Machine-learning estimates for materials that may not exist (not first-principles results)

When Bi2 Na3 Sc1 Se6 in C2/m is calculated with ML-r2SCAN+rVV10 shifted to the HSE06 gap, the direct absorption edge (α = 1 μm⁻¹) is 2.70 eV. We ran ML-r2SCAN on Ir9 Ni1 Ti2 in P4/mmm and found that its Im ε_inter at ħω = 1 eV is 60. We ran ML-r2SCAN on Bi6 O24 Os2 Ra4 Ti3 in R3 and found that its conduction-band effective mass parallel to the ab plane is 3.0 m_e. We ran ML-r2SCAN on Co4 In8 La1 in I4/mmm and found that its imaginary relative permittivity (2nk) at 633 nm is 24.0. We ran ML-r2SCAN on Bi2 Cr1 S9 Si1 Y6 in Cmmm and found that its negative of the ratio of the real to the imaginary part of the permittivity at 633 nm is 0.00. We ran ML-r2SCAN on AlNb2Co in Cm and found that its abs(P(EF)) is 0.7 %. When the (01-111) surface of Sb2O3 in R-3m is calculated with ML-r2SCAN+rVV10, the directionally averaged tensile surface stress is -0.05 N/m. We ran ML-HSE06 on HfInO2(O2) in P-1 and found that its reflectance R (hν < Eg) is 0.112. We ran ML-r2SCAN on CaHf2Al2Fe3Au10 in Fmmm and found that its density of states at the Fermi level is 0.427 per eV per atom. We ran ML-r2SCAN on Cr4 Mo1 Pd5 Ta1 W3 in P4mm and found that its elastic stiffness constant C44 is 89.8 GPa. We ran ML-r2SCAN+U on Cr1 Mo2 O6 in P42/mnm and found that its energetic preference for ferromagnetism over the lowest-lying alternative ordering is 7 meV per magnetic atom. We ran ML-r2SCAN+rVV10 on Ba6 P1 Pt2 in C2/m and found that its E_coh with spin-orbit coupling is 3.84 eV per atom.